Surrogate-model predictions for real and hypothetical materials

Calculations on a single In ↔ Y site swap in Y3InC (yttrium indium carbide) (Pm-3m, No. 221) (charge: 0) with ML-r²SCAN yield a formation energy of a pair of neighbouring anti-site defects of 5.83 eV.

Calculations on a-SnInPOx (Sn:In:P = 55:35:10) with ML-r2SCAN+rVV10 (remark: a learned potential made the glass) yield a mass density (ρ) of 6.27 g/cm^3.

Calculations on Hf6WS6N6 (P-1, No. 2) with ML-r²SCAN yield a G of 49.1 GPa.

Calculations on FrAl2VFeTe6 (P2_1/c, No. 14) with ML-r2SCAN+rVV10 yield a G of 10.1 GPa.

Calculations on AgIn5Se8 (silver indium selenide) (C2, No. 5) (at 300 kelvin) with ML-r²SCAN yield a lattice contribution to thermal conductivity in the isotopically pure limit of 1.82 W/m-K.

Calculations on the AlxGa1−xSb (x = 0.8125)/AlAs1−xSbx (x = 0.375) heterojunction grown on InP(001) with ML-HSE06 with spin–orbit coupling (remark: this method failed a lab check) yield a conduction band offset (second layer relative to the first layer) of -0.09 eV.

With ML-HSE06 with spin–orbit coupling, we obtain for the GaAs1−xSbx (x = 0.875)/AlAs1−xSbx (x = 0.875) heterojunction grown on GaSb(001) (remark: this method failed a lab check) a conduction band offset (second layer relative to the first layer) of 0.57 eV.

Calculations on the Na2Sr4(O2)5(20-3) surface (C2/m, No. 12) with ML-r²SCAN yield an ionization potential (IP) of 4.26 eV.